Surrogate-model predictions

ML-predicted HSE06 gives the S-Ag pair (S_O–Ag_Hf) in ferroelectric orthorhombic hafnia a binding energy (> 0 is attractive) for (Ag_Hf–S_O)[3-] formed from Ag_Hf[3-] + S_O[0] of 0.94 eV. ML-HSE06 predicts that the W-S pair (W_Al–S_O) in α-aluminum oxide has a binding energy (> 0 is attractive) for (S_O–W_Al)[3+] formed from S_O[0] + W_Al[3+] of 0.66 eV. ML-HSE06 predicts that the Br-Ag pair (Br_N–Ag_Al) in aluminum nitride has a binding energy (> 0 is attractive) for Fermi energy at the conduction band edge of 1.11 eV. ML-HSE06 predicts that S on N's site next to Y on Ga's site in wurtzite GaN [P63mc] has a binding energy (> 0 is attractive) for (S_N–Y_Ga)[+] formed from S_N[+] + Y_Ga[0] of -0.15 eV. estimated HSE06 predicts that the Na-C pair (Naᵢ–C_O) in zinc oxide has a binding energy (> 0 is attractive) for (C_O–Naᵢ)[+] formed from C_O[0] + Naᵢ[+] of 0.2 eV. ML-HSE06 predicts that the F-Cl pair (F_C–Cl_C) in 4H-silicon carbide has a binding energy (> 0 is attractive) for (Cl_C–F_C)[3+] formed from Cl_C[2+] + F_C[+] of 0.51 eV. ML-predicted HSE06 gives the B-As pair (B_Si–As_Si) in alpha-quartz silica [P3₂21] a binding energy (> 0 is attractive) for neutral pair from neutral constituents of 3.99 eV. ML-HSE06 gives the Pt-Pd pair (Pt_Si–Pd_Si) in silicon a binding energy (> 0 is attractive) for (Pd_Si–Pt_Si)[0] formed from Pd_Si[0] + Pt_Si[0] of 1.22 eV. surrogate HSE06 predicts that the Zn-Cu pair (Zn_Ti–Cu_Ti) in anatase titanium dioxide has a binding energy (> 0 is attractive) for (Cu_Ti–Zn_Ti)[2+] formed from Cu_Ti[+] + Zn_Ti[+] of 0.64 eV. surrogate HSE06 predicts that the Mn-Cl pair (Mnᵢ–Cl_S) in zincblende zinc sulphide has a binding energy (> 0 is attractive) for (Cl_S–Mnᵢ)[2+] formed from Cl_S[+] + Mnᵢ[+] of -0.35 eV. ML-HSE06 gives the W-Sr pair (W_Zr–Sr_Zr) in m-zirconium dioxide a binding energy (> 0 is attractive) for (Sr_Zr–W_Zr)[0] formed from Sr_Zr[2-] + W_Zr[2+] of 1.13 eV. ML-estimated HSE06 gives interstitial C next to interstitial C in β-Ga2O3 [C2/m] a binding energy (> 0 is attractive) for neutral pair from neutral constituents of 2.05 eV.